# Neural-network predictions for real and hypothetical materials

Crystal & Space group & Functional & rms band velocity at the Fermi level [×10⁵ m/s] \\
\hline
Zn15B2Pd8N2 & P31 & ML-r²SCAN & 5.1 \\
trigonal ScAg$_2$ & P$\bar{3}$m1 & ML-r²SCAN & 5.3 \\
MoCo4Cu2 & Cmmm & ML-r²SCAN & 4.0 \\
Mo2NiAl6 & P-3m1 & ML-r²SCAN & 3.7 \\
rhombohedral Ca$_9$Si$_8$Ag$_{12}$Ge$_4$ & R3 & ML-r²SCAN & 4.0 \\
Mn4Pd9Ru3 & I4/mmm & ML-r²SCAN & 2.8 \\
tetragonal Ba$_2$SrCu$_2$ & P4/m & ML-r²SCAN & 3.0 \\
Hf2Ta2TiAl4Zn27 & Pma2 & ML-r²SCAN & 5.1 \\
hexagonal Ca$_6$WGa$_2$ & P$\bar{6}$2m & ML-r²SCAN & 2.8 \\
tetragonal Sc$_4$Mg$_3$Au & P4/mmm & ML-r²SCAN & 3.7 \\
hexagonal Y$_6$ZnSb$_2$ & P$\bar{6}$2m & ML-r²SCAN+rVV10 & 3.0 \\
cubic BiMoO$_2$ & P2$_1$3 & ML-r²SCAN+U & 9 \\
rhombohedral Sr$_{20}$Ca$_5$Ge$_3$N$_9$ & R$\bar{3}$m & ML-r²SCAN & 2.9 \\
orthorhombic CrY$_2$Ge$_3$ & Fddd & ML-r²SCAN & 2.8 \\
rhombohedral BMn$_5$Si$_2$ & R$\bar{3}$m & ML-r²SCAN & 2.5 \\
orthorhombic Al$_4$In$_3$Rh$_8$Au & Cmcm & ML-r²SCAN & 6.0 \\
tetragonal EuZn$_2$Si$_2$ & P4/nmm & ML-r²SCAN & 6.8 \\
Nd3Ga6Ag9Bi7P9 & P3m1 & ML-r²SCAN+rVV10 & 5.8 \\
cubic InGa$_4$Bi & F$\bar{4}$3m & ML-r²SCAN & 12 \\
orthorhombic Zn$_{10}$Cu$_5$Au$_2$I & Cmmm & ML-r²SCAN & 8 \\
orthorhombic CaPdMn$_{11}$ & Cccm & ML-r²SCAN & 2.1 \\
BaPtSi3 & I4mm & ML-r²SCAN & 7.0 \\
IrSiPd2 & Cmmm & ML-r²SCAN & 5.2 \\
orthorhombic Mn$_3$GeN & Cmcm & ML-r²SCAN & 2.9 \\
tetragonal La$_3$Se$_2$S & I4/mmm & ML-r²SCAN+rVV10 & 6.7 \\
CaYCo2C2 & P-4m2 & ML-r²SCAN & 2.8 \\
rhombohedral PtAs$_2$Se & R$\bar{3}$m & ML-r²SCAN & 9 \\
Ga7SiB3Pt12 & R3 & ML-r²SCAN & 5.2 \\
monoclinic CaLaHf$_6$Zr$_3$Cu$_3$ & Pm & ML-r²SCAN & 2.3 \\
orthorhombic Nb$_5$Ir$_2$Ag$_2$ & Cmce & ML-r²SCAN & 3.3 \\
rhombohedral Ti$_3$Co$_8$Si & R3m & ML-r²SCAN & 1.7 \\
Ba5In3 & I4/mcm & ML-r²SCAN & 2.1 \\